Machine-learning estimates for known or invented materials (not simulated directly).

formula, space group, method, remark, result
Ca(111) on LaOBr(001) (matlockite structure), -, ML-r2SCAN+rVV10 with HSE06 band edges, -, barrier height ΦBn 0.50 eV
MnIn2TeO8, "Cmmm, orthorhombic", ML-r2SCAN+U and HSE06, -, εs 14.3
NaSbO3, Pnna, ML-HSE06, without LO-TO splitting, top zone-centre optical mode 819 cm^-1
Ca2Ge3S8, "R-3m, rhombohedral", ML-r2SCAN and r2SCAN+rVV10, -, high-frequency dielectric constant 6.49